Properties predicted by machine learning for real and hypothetical materials (not simulated directly).

Within ML-r2SCAN+rVV10, PmPo(100) covered by Ni3Se2(10-11) (remark: this method failed a lab check) is found to have a work of separation of 1.4 J/m². Within ML-DD-RSH-CAM, Sr3P2 in R32 is found to have a predicted band gap of 1.9 eV.